Machine-learning estimates, not calculations

| Formula | Space group | Case | Functional | Remark | Result |
|---|---|---|---|---|---|
| silicon | - | Ag_Si-Co_i complex | surrogate HSE06 | shallow levels aren't counted | +1/0 thermodynamic level (from VBM) 0.39 eV |
| monoclinic HfO2 | P21/c | Ni_Hf-Sr_Hf complex | surrogate HSE06 | shallow levels aren't counted | -2/-3 level relative to the VBM 2.24 eV |